Surrogate-model predictions

Pm-3n Mo3Ge(100) on I4/mmm TiGa3(001) / surrogate r²SCAN+rVV10 / work of separation: 3.82 J/m^2
orthorhombic perovskite-type LaScO$_{3}$(100) covered by V(110) / surrogate r²SCAN+rVV10 (remark: this method failed a lab check: a work of adhesion's change between two substrates) / work of separation: 2.49 J/m^2
Pnma Ni$_{2}$Ge(101) on an I4/m Nb$_{5}$Se$_{4}$(110) substrate / surrogate r²SCAN+rVV10 / work of separation: 1.91 J/m^2
P6/mmm VB$_{2}$(10$\bar{1}$2) on a Fdd2 Ba$_{3}$P$_{4}$(110) substrate / surrogate r²SCAN+rVV10 (remark: this method failed a lab check: work of separation) / work of separation: 2.15 J/m^2
P4/mmm TiAl(101) on a Pm$\bar{3}$m TlBr(100) substrate / surrogate r²SCAN+rVV10 (remark: this method failed a lab check: work of separation) / work of separation: 0.68 J/m^2
C2/c ZrMo2O8(001) on Pnnm InS(100) / surrogate r²SCAN+rVV10 / work of separation: 0.36 J/m^2
Fm$\bar{3}$m NiSi$_{2}$(111) on a Pm$\bar{3}$m AuZn(110) substrate / surrogate r²SCAN+rVV10 / work of separation: 2.04 J/m^2
I4/mcm W$_{2}$B(101) on a C2/m CoGe(001) substrate / surrogate r²SCAN+rVV10 / work of separation: 4.59 J/m^2
P4$_{2}$/mnm IrO$_{2}$(110) on an I4$_{1}$/amd ScVO$_{4}$(110) substrate / surrogate r²SCAN+rVV10 (remark: this method failed a lab check: work of separation) / work of separation: 1.63 J/m^2
Pm$\bar{3}$m MgAg(110) on a Fm$\bar{3}$m Pd(110) substrate / surrogate r²SCAN+rVV10 / work of separation: 3.56 J/m^2
C2/c Cu6Sn5(001) on P63/mmc Cd(0001) / surrogate r²SCAN+rVV10 / work of separation: 1.37 J/m^2
Fm$\bar{3}$m DyH$_{2}$(111) on a P6$_{3}$/mmc Hf(0001) substrate / surrogate r²SCAN+rVV10 / work of separation: 2.31 J/m^2